# Learned estimates of DFT results for possibly hypothetical materials

We ran ML-r2SCAN shifted to the HSE06 gap on Gd2Sn2O7 (space group R-3m) and found that its birefringence at long wavelengths is 0.0119.

We ran ML-r2SCAN+U shifted to the HSE06 gap on LaScNiAsO5 (space group C2) and found that its birefringence at long wavelengths is 0.167.

When Rb2PdI2Br2 (space group Pmm2) is calculated with ML-r2SCAN+rVV10 shifted to the HSE06 gap, the birefringence at long wavelengths is 0.37.

When RbYMgS3 (space group Cmcm) is calculated with ML-r2SCAN+rVV10 shifted to the HSE06 gap, the birefringence at long wavelengths is 0.079.

When BaSrReO6 (space group Pca2_1) is calculated with ML-r2SCAN shifted to the HSE06 gap, the birefringence at long wavelengths is 0.102.

We ran ML-r2SCAN shifted to the HSE06 gap on RbEu(SeO4)2 (space group R-3) and found that its birefringence at long wavelengths is 0.0212.

When SrMgCuF6 (space group Imma) is calculated with ML-r2SCAN shifted to the HSE06 gap, the birefringence at long wavelengths is 0.031.

When RbSr3IrO6 (space group R-3c) is calculated with ML-r2SCAN shifted to the HSE06 gap, the birefringence at long wavelengths is 0.272.

When Na5Br4Cl (space group P3m1) is calculated with ML-r2SCAN shifted to the HSE06 gap, the birefringence at long wavelengths is 0.0029.

We ran ML-r2SCAN shifted to the HSE06 gap on Ca10O4(BO3)3I3 (space group Cc) and found that its birefringence at long wavelengths is 0.0203.

When NaAgZr2F11 (space group P-1) is calculated with ML-r2SCAN shifted to the HSE06 gap, the birefringence at long wavelengths is 0.085.

We ran ML-r2SCAN+rVV10 shifted to the HSE06 gap on Ge5H4CuNO3S (space group P-1) and found that its birefringence at long wavelengths is 0.180.

We ran ML-r2SCAN+rVV10 shifted to the HSE06 gap on Li2(NH3)8Mo2 (space group P1) and found that its birefringence at long wavelengths is 0.072.

When Li3Ba2NbN4 (space group Pnnm) is calculated with ML-r2SCAN shifted to the HSE06 gap, the birefringence at long wavelengths is 0.044.

We ran ML-r2SCAN+rVV10 shifted to the HSE06 gap on Be12H20Si2O2 (space group P2_1/c) and found that its birefringence at long wavelengths is 0.097.

We ran ML-r2SCAN+rVV10 shifted to the HSE06 gap on W3MoSe2S6 (space group P-6m2) and found that its birefringence at long wavelengths is 0.72.

When NbAsS4 (space group Cmc21) is calculated with ML-r2SCAN shifted to the HSE06 gap, the birefringence at long wavelengths is 0.74.

We ran ML-r2SCAN shifted to the HSE06 gap on V4Co5As5 (space group I-4) and found that its birefringence at long wavelengths is 0.0153.

When K3NaNp2Se6 (space group C2/m) is calculated with ML-r2SCAN+rVV10 shifted to the HSE06 gap, the birefringence at long wavelengths is 0.194.

We ran ML-r2SCAN shifted to the HSE06 gap on Zr4ON3F5 (space group P2_1/c) and found that its birefringence at long wavelengths is 0.246.

We ran ML-r2SCAN shifted to the HSE06 gap on LiScSe2 (space group R3m) and found that its birefringence at long wavelengths is 0.164.

We ran ML-r2SCAN+U shifted to the HSE06 gap on MgMn2Ta2(PO4)4 (space group P1) and found that its birefringence at long wavelengths is 0.073.

When Ac2BiInO6 (space group C2/m) is calculated with ML-r2SCAN+U shifted to the HSE06 gap, the birefringence at long wavelengths is 0.033.

When K3Sr3Mg2UTe9 (space group C2/m) is calculated with ML-r2SCAN shifted to the HSE06 gap, the birefringence at long wavelengths is 0.148.

When K21Ba2Na21SrBi16 (space group P-3m1) is calculated with ML-r2SCAN+rVV10 shifted to the HSE06 gap, the birefringence at long wavelengths is 0.049.

When Ba(BF4)2 (space group C2/c) is calculated with ML-r2SCAN+rVV10 shifted to the HSE06 gap, the birefringence at long wavelengths is 0.0058.

We ran ML-r2SCAN shifted to the HSE06 gap on Na2Sn(IO3)6 (space group R-3) and found that its birefringence at long wavelengths is 0.064.

We ran ML-r2SCAN shifted to the HSE06 gap on Ba3Al12S20 (space group Pmn21) and found that its birefringence at long wavelengths is 0.0159.

We ran ML-r2SCAN shifted to the HSE06 gap on Cs3DyF6 (space group R-3m) and found that its birefringence at long wavelengths is 0.0038.

We ran ML-r2SCAN+rVV10 shifted to the HSE06 gap on H2Ge2O3 (space group P3_121) and found that its birefringence at long wavelengths is 0.0206.

When Sr3Al2N4 (space group C2/c) is calculated with ML-r2SCAN shifted to the HSE06 gap, the birefringence at long wavelengths is 0.060.

When Rb4GeS4 (space group Cc) is calculated with ML-r2SCAN+rVV10 shifted to the HSE06 gap, the birefringence at long wavelengths is 0.0155.